crystal & symmetry & functional & static dielectric constant \\
\hline
Lu3CuSnS7 & P63 & ML-r²SCAN & 15 \\